K(110)/AlF₃(112̄0) (rhombohedral trifluoride structure) by ML-r²SCAN+rVV10 with HSE06 band edges → electron barrier 1.2 eV
Ti₃MoN₄ (110) surface [P4/mmm] by ML-RPBE → adsorption energy of OH by RPBE -0.9 eV
BaCaAu₄F₁₆ (101) surface [Pnma], from the bulk band edges by ML-HSE06 → ionization energy 10.0 eV
Sc3Y7Be2 [R-3m] by ML-r2SCAN → energy of formation 0.1 eV/atom
Ti₄ZnPd₃ (104) surface [P4/mmm] by ML-RPBE → adsorption energy of O by RPBE -2.6 eV
Y2MgPd2 [P4/mbm], (201) surface by ML-r2SCAN → work function 3.4 eV
YAg(110) [Pm3̄m]/BaMoO₄(001) [I4₁/a] interface by ML-r²SCAN+rVV10 with HSE06 band edges (remark: this method failed a lab check) → electron barrier 0.6 eV
Ag3AsO4 [P21], at 300 K by ML-r2SCAN → isotopically pure lattice thermal conductivity 0.7 W/(m K)
Nd2SiAu4N3 [Cm] by ML-r2SCAN (remark: 4f levels left out) → estimated band gap 0.0 eV
tetragonal Nb₅Ge₃ (101) surface by ML-PBEsol → work function 4.1 eV
Na₃GdSb₂O₆ [P3̄m1] by ML-HSE06 → estimated band gap 3.7 eV
Al in Pt at 650 K by ML-r2SCAN → free energy of segregation to grain boundaries 0.0 eV